{"formula": "ordered W₀.₅Mo₀.₅S₂", "sg": "Cmm2", "case": "W-site Ta (Ta_W)", "xc": "ML-r2SCAN+rVV10 with HSE06 band edges", "remark": "further charges may be stable", "(0/−) level relative to the valence band maximum [eV]": 0.1}
{"formula": "CrAlSnS₄", "sg": "I-4", "case": "Al on the Cr site (Al_Cr)", "xc": "ML-HSE06 hybrid DFT", "remark": "further charges may be stable", "(0/−) level relative to the valence band maximum [eV]": 0.9}
{"formula": "MgZn₈Ge₉As₆P₁₂", "sg": "I-4", "case": "As-site C (C_As)", "xc": "ML-DD-RSH-CAM", "remark": "further charges may be stable", "(0/−) level relative to the valence band maximum [eV]": 0.0}
{"formula": "orthorhombic Ca₂Sn", "case": "Sn-site Bi (Bi_Sn)", "xc": "ML-HSE06 hybrid DFT", "remark": "further charges may be stable", "(0/−) level relative to the valence band maximum [eV]": 0.5}
{"formula": "Al₂S₃", "sg": "C2/m", "case": "Al-site Cu (Cu_Al)", "xc": "ML-HSE06 hybrid DFT", "remark": "further charges may be stable", "(0/−) level relative to the valence band maximum [eV]": 0.6}
{"formula": "Cu2MgSiSe3S", "sg": "Cm", "case": "Sc on Si's site", "xc": "ML-r2SCAN with HSE06 band edges", "remark": "further charges may be stable", "(0/−) level relative to the valence band maximum [eV]": 0.2}
{"formula": "RbBe₄P₃", "sg": "P4/mmm", "case": "P-site Mo (Mo_P)", "xc": "ML-r2SCAN with HSE06 band edges", "remark": "further charges may be stable", "(0/−) level relative to the valence band maximum [eV]": 1.1}
{"formula": "ZnGa₂Te₄", "sg": "I-4", "case": "Zn-site Li (Li_Zn)", "xc": "ML-DD-RSH-CAM", "remark": "further charges may be stable", "(0/−) level relative to the valence band maximum [eV]": 0.0}
{"formula": "Ra₂B₂O₅", "sg": "P-1", "case": "O-site N (N_O)", "xc": "ML-r2SCAN with HSE06 band edges", "remark": "further charges may be stable", "(0/−) level relative to the valence band maximum [eV]": 2.5}
{"formula": "InN", "sg": "F-43m", "case": "In-site Mg (Mg_In)", "xc": "ML-r2SCAN with HSE06 band edges", "remark": "further charges may be stable", "(0/−) level relative to the valence band maximum [eV]": 0.1}
{"formula": "LaOCl", "sg": "P4/nmm", "case": "La-site Mg (Mg_La)", "xc": "ML-HSE06 hybrid DFT", "remark": "further charges may be stable", "(0/−) level relative to the valence band maximum [eV]": 0.8}
{"formula": "FrSiS3", "sg": "Cc", "case": "N on S's site", "xc": "ML-HSE06 hybrid DFT", "remark": "further charges may be stable", "(0/−) level relative to the valence band maximum [eV]": 1.4}
{"formula": "SrMoO₄", "sg": "I4₁/a", "case": "H in an interstitial position (Hᵢ)", "xc": "ML-HSE06 hybrid DFT", "remark": "further charges may be stable", "(0/−) level relative to the valence band maximum [eV]": 4.8}
{"formula": "Zn4Te3Se", "sg": "P-43m", "case": "Ag on Zn's site", "xc": "ML-r2SCAN+rVV10 with HSE06 band edges", "remark": "further charges may be stable", "(0/−) level relative to the valence band maximum [eV]": 0.2}
{"formula": "Ge3SiO8", "sg": "P3221", "case": "Sb on Ge's site", "xc": "ML-HSE06 hybrid DFT", "remark": "further charges may be stable", "(0/−) level relative to the valence band maximum [eV]": 4.0}
{"formula": "ordered Ga₀.₅Al₁.₅O₃", "sg": "P-1", "case": "Al-site Mg (Mg_Al)", "xc": "ML-r2SCAN with HSE06 band edges", "remark": "further charges may be stable", "(0/−) level relative to the valence band maximum [eV]": 1.4}